Compound, Space group, Theory, Result
TbCoSi3, I4mm, ML-GGA-PBEsol, ρ(300 K) 21.4 uOhm cm
Tl₅Br₂F₃, C2/m, ML-HSE, estimated bandgap 2.92 eV